These notes report only estimates from a machine-learned model of what the named methods would give, not calculations or measurements. Some random noise has been added.

What does ML-estimated r2SCAN give for the segregation energy of Zr₃In on Si(001) with one phosphorus atom in place of a host Si atom at the interface (remark: an idealized interface)? -1.3 eV.
Property: bulk-to-interface transfer energy (dopant energy at the best interface site minus that in the semiconductor); system: an extra nickel atom between lattice sites at the junction of PdSn (relaxed from COD 9008938) and Si(111) (remark: an idealized interface); ML-estimated r2SCAN value: -1.4 eV.
We consider an extra oxygen atom between lattice sites where Tb₂O₃ meets Si(001) (remark: an idealized interface; a learned potential made the glass), for which the ML-estimated r2SCAN segregation energy per dopant atom is -1.81 eV.
Note on a single nitrogen interstitial at the Si(110) face beneath a layer of HfN (remark: an idealized interface): segregation energy (minimum dopant energy over interface sites minus its energy within the semiconductor) with ML-estimated r2SCAN is about -1.8 eV.
The predicted segregation energy (dopant energy at the best interface site minus that inside the semiconductor) for one arsenic atom in place of a host Si atom at the interface of W on Si(111) (remark: an idealized interface), using ML-estimated r2SCAN, is about -0.5 eV.
Estimated energy of segregation (dopant at the optimal interface site minus dopant in the semiconductor) for gallium at a site normally held by Ge at the boundary between Ge(001) and a film of Ta (bcc) (remark: an idealized interface) (ML-estimated r2SCAN): -0.5 eV.
ML-estimated r2SCAN predicts the best-site segregation energy for a single aluminum atom replacing Si at the Si(110) face beneath a layer of Zr₅Te₄ (relaxed from COD 8101423) (remark: an idealized interface) to be -1.5 eV.
Entry for nitrogen at a site normally held by Si at the junction of PdSi and SiGe(110) (remark: an idealized interface): ML-estimated r2SCAN interface segregation energy (lowest-energy interface site minus semiconductor bulk site) = -2.60 eV.
With exchange and correlation described by ML-estimated r2SCAN, the bulk-to-interface segregation energy for cobalt at an interstitial site at the interface between Ca and Si(110) (remark: an idealized interface) is -2.41 eV.
Applied to interstitial scandium placed at the YSe-on-Si(001) interface (remark: an idealized interface), ML-estimated r2SCAN gives the solute segregation energy (energy with the dopant at its preferred interface site less that with it in the semiconductor) as -1.8 eV.
Estimated best-site segregation energy for an interface between Al₀.₆Hf₀.₄O₁.₇ and SiGe(001) containing carbon at a site normally held by Si (remark: an idealized interface; a learned potential made the glass) (ML-estimated r2SCAN): -1.34 eV.
Density functional theory with ML-estimated r2SCAN puts the dopant segregation energy (positive if the dopant prefers the semiconductor interior to every interface site) for the Au (fcc)/Ge(111) heterointerface hosting interstitial platinum (remark: an idealized interface) at -1.38 eV.
ML-estimated r2SCAN | the Zn_Si substitutional defect at the plane of contact between Al and Si(111) (remark: an idealized interface) | dopant segregation energy | -1.7 eV
